Approximate values from a learned model for known or invented materials (not simulated directly):

compound; space group; system; theory; remark; result
Ni3 Se4; C2/m; -; ML-HSE06 hybrid DFT; -; estimated band gap 0.0 eV
In2 Nb3 S6; R32; -; ML-r2SCAN+rVV10; -; estimated band gap 0.0 eV
Cr1 Mo1 V2; R-3m; v_Mo^{0}, Mo-rich; ML-r2SCAN meta-GGA; -; formation energy 3.3 eV
CaMgVO4F; C2/c; -; ML-r2SCAN meta-GGA; without LO-TO splitting; highest zone-center phonon 904 cm-1
As1 Au3 Sn4; Cmmm; -; ML-r2SCAN meta-GGA; -; estimated band gap 0.0 eV
melt-quenched amorphous Si0.48Al0.35Ta0.17O1.1N0.54; -; -; an ML model of a learned potential; -; density 3.9 g/cm³
Ca16 O32 Ti7 V1; C2/m; -; ML-r2SCANh; -; estimated band gap 2.1 eV
Zr9O26; P2/c; -; ML-r2SCAN+U; -; hole mass 5 m_e
amorphous W85B9Nb6 oxynitride with 16% N; -; -; ML-r2SCAN meta-GGA; a learned potential made the glass; static dielectric constant 13
melt-quenched amorphous Y2O3–SiO2–Sc2O3 (42.7 mol% Y2O3, 38.7 mol% SiO2, 18.5 mol% Sc2O3); -; -; ML-r2SCAN meta-GGA; a learned potential made the glass; formation energy -3.5 eV/atom
melt-quenched amorphous GeO2-SiO2-ZrO2 (molar ratio 62:25:13); -; -; ML-r2SCAN with HSE06's shift; "a learned potential made the glass; this method failed a lab check"; estimated Tauc gap 5.4 eV
C14H14O4; P21; -; ML-r2SCAN+rVV10; -; electron effective mass 6 m_e
B1 O2 Se1 Y1; Cmc21; Zr_Y; ML-r2SCAN with HSE06 band edges; further charges may be stable; transition level above valence band (+1/0) 2.2 eV
melt-quenched amorphous Ag7Sb30Se63 (at.%); -; -; ML-r2SCAN with HSE06's shift; "a learned potential made the glass; this method failed a lab check"; estimated Tauc gap 1.2 eV
melt-quenched amorphous SiO2-TiO2 (molar ratio 64:36); -; -; ML-r2SCAN meta-GGA; a learned potential made the glass; formation energy -2.9 eV/atom
Ca1 Co2 Zn5; Immm; -; ML-r2SCAN meta-GGA; -; plasma frequency 3.7 eV
Mn3 O8 Re1; Pc; -; ML-r2SCAN, quasi-harmonic to first order; -; mean linear thermal expansion at 300 K by r2SCAN 7 10⁻⁶/K
SiO2/HfO2 (amorphous, oxide dipole layer with W/Yb = 50/50); -; -; ML-r2SCAN meta-GGA; "a learned potential made the glass; this method failed a lab check; the HfO2 is largely crystalline"; threshold shift -0.10 V
Fe2 Mo3 W6; C2/m; -; ML-r2SCAN meta-GGA; -; plasma frequency 3.6 eV
As1 O1 Rb3; P-31c; -; ML-r2SCAN+rVV10; -; shear modulus 7 GPa
Ba2Ga8In2Ge2O3; I4/mmm; -; ML-r2SCAN meta-GGA; -; estimated band gap 0.0 eV
(001) F3 H3 Mn1 Sn1 surface; I41/a; from the bulk band edges; ML-r2SCAN+U; -; ionization potential 5.8 eV
Fe15 Mg1 O29 Ti5; Pccm; -; ML-r2SCAN+U; -; bulk modulus 181 GPa
monolayer SnO on In(001); -; -; ML-r2SCAN+rVV10 with HSE06 band edges; this method failed a lab check; electron barrier 1.7 eV